{"compound": "HfClF(201)", "space_group": "P213", "method": "ML-r2SCAN", "surface energy σ [J m⁻²]": 0.34}
{"compound": "LuN(100) (Fm-3m) on top of DyCl3(010) (Cmcm)", "method": "ML-r²SCAN+rVV10 with HSE06 band edges", "remark": "4f levels left out", "valence band offset Ev(LuN) − Ev(DyCl3) [eV]": 4.03}